Surrogate-model predictions

- wurtzite BeO, defect pair of Ta on the Be site and Cl on the O site (TaBe–ClO): ML-HSE06 Eb (isolated defects minus complex) for (Cl(O)-Ta(Be))[−3] from Cl(O)[−1] + Ta(Be)[−2] 1.65 eV
- hexagonal GaN, defect pair of Y on the Ga site and Hf on the Ga site (YGa–HfGa): ML-estimated HSE06 Eb (isolated defects minus complex) for (Hf(Ga)-Y(Ga))[+1] from Hf(Ga)[+1] + Y(Ga)[0] 0.07 eV
- diamond cubic Si, defect pair of interstitial Li and substitutional Pd (Li(i)–Pd(Si)): ML-HSE06 Eb (isolated defects minus complex) for (Pd(Si)-Li(i))[+1] from Pd(Si)[0] + Li(i)[+1] 0.32 eV
- m-HfO2, defect pair of Re on the Hf site and P on the O site (ReHf–PO): ML-estimated HSE06 Eb (isolated defects minus complex) for (P(O)-Re(Hf))[−3] from P(O)[−1] + Re(Hf)[−2] 0.52 eV
- α-Al2O3, defect pair of Sn on the Al site and Si on the Al site (SnAl–SiAl): estimated HSE06 Eb (isolated defects minus complex) for neutral pair from neutral constituents 2.65 eV
- wurtzite AlN (P63mc), defect pair of an Al vacancy defect and Cd on the Al site (VAl–CdAl): ML-predicted HSE06 Eb (isolated defects minus complex) for EF at midgap -0.59 eV
- rutile GeO2 (P42/mnm), Ag on Ge's site next to S on O's site: surrogate HSE06 Eb (isolated defects minus complex) for (Ag(Ge)-S(O))[−3] from Ag(Ge)[−3] + S(O)[0] 0.56 eV
- rutile SnO2 (P42/mnm), defect pair of W on the Sn site and Si on the Sn site (WSn–SiSn): ML-estimated HSE06 Eb (isolated defects minus complex) for EF at the VBM -0.08 eV
- β-Ga2O3, defect pair of interstitial Be and Mo on the Ga site (Be(i)–Mo(Ga)): ML-predicted HSE06 Eb (isolated defects minus complex) for (Mo(Ga)-Be(i))[+2] from Mo(Ga)[0] + Be(i)[+2] 0.11 eV
- CuAu-type GaInAs2, defect pair of interstitial O and an As vacancy defect (O(i)–v(As)), chemically ordered alloy: ML-estimated HSE06 Eb (isolated defects minus complex) for (v(As)-O(i))[+1] from v(As)[+1] + O(i)[0] 1.26 eV
- α-quartz SiO2, defect pair of Zn on the Si site and S on the O site (ZnSi–SO): surrogate HSE06 Eb (isolated defects minus complex) for neutral pair from neutral constituents 4.07 eV
- Si2N2O (Cmc21), Be on Si's site next to interstitial K: ML-predicted HSE06 Eb (isolated defects minus complex) for neutral pair from neutral constituents 6.68 eV
- cubic In2O3, defect pair of P on the O site and Ga on the In site (PO–GaIn): ML-HSE06 Eb (isolated defects minus complex) for (Ga(In)-P(O))[+5] from Ga(In)[0] + P(O)[+5] 1.11 eV
- β-Si3N4 (P63/m), B on Si's site next to Zr on Si's site: surrogate HSE06 Eb (isolated defects minus complex) for EF at the CBM -0.56 eV
- cubic Y2O3 (Ia-3), Cl on O's site next to Mo on Y's site: estimated HSE06 Eb (isolated defects minus complex) for (Cl(O)-Mo(Y))[+4] from Cl(O)[+1] + Mo(Y)[+3] -0.4 eV
- rhombohedral perovskite AlLaO3, defect pair of Ti on the Al site and S on the O site (TiAl–SO): ML-predicted HSE06 Eb (isolated defects minus complex) for (S(O)-Ti(Al))[+7] from S(O)[+6] + Ti(Al)[+1] -0.82 eV